| crystal | space group | system | functional | average electron effective mass [mₑ] |
|---|---|---|---|---|
| Li3LaY2Se6 | C2/m | - | ML-r2SCAN+rVV10 | 0.51 |
| Li2HgO4·H2O | P21 | - | ML-r²SCAN | 1.50 |
| Zn3(PO4)2 | #5 | - | ML-r²SCAN | 0.47 |
| NaSc2NbN4 | #42 | - | ML-r²SCAN | 0.52 |
| KCuCO3 | Ibca | carriers: electrons | ML-HSE06 with spin-orbit coupling where it matters, over all directions | 1.50 |
| Zn2Ni2PoIrO8 | #1 | - | ML-r2SCAN+U | 4.3 |
| Mn2CoCr3S8 | #166 | - | ML-r²SCAN | 1.13 |
| Sc2MoO6 | #14 | - | ML-r²SCAN | 2.37 |
| Na6NpO6 | #166 | - | ML-r²SCAN | 9.6 |
| Ca6Te2SeS2O | P2/c | - | ML-r2SCAN+rVV10 | 0.47 |
| B13H20O2 | #9 | - | ML-r2SCAN+rVV10 | 7.5 |
| Ra2BaSe3 | #164 | - | ML-r2SCAN+rVV10 | 0.43 |